Ni(100) contact to 1L-phosphorene; ML-r2SCAN+rVV10 with HSE06 band edges (remark: this method failed a lab check); electron barrier: 0.52 eV
Cu(111) contact to 1L-SnS2; ML-r2SCAN+rVV10 with HSE06 band edges (remark: this method failed a lab check); electron barrier: 0.25 eV
NbS2 contact to 1L-SnO; ML-r2SCAN+rVV10 with HSE06 band edges (remark: this method failed a lab check); electron barrier: 3.25 eV
ZrSiSe contact to 1L-ZrS2; ML-r2SCAN+rVV10 with HSE06 band edges (remark: this method failed a lab check); electron barrier: 0.28 eV
Pd(100) contact to 1L-Bi2Se3; ML-r2SCAN+rVV10 with HSE06 band edges (remark: this method failed a lab check); electron barrier: -0.47 eV
Ti(0001) contact to 1L-PtTe2; ML-r2SCAN+rVV10 with HSE06 band edges (remark: this method failed a lab check); electron barrier: 1.06 eV
Fe(110) contact to 1L-GeS; ML-r2SCAN+rVV10 with HSE06 band edges (remark: this method failed a lab check); electron barrier: 1.09 eV
Tl(0001) contact to 1L-antimonene; ML-r2SCAN+rVV10 with HSE06 band edges (remark: this method failed a lab check); electron barrier: 0.55 eV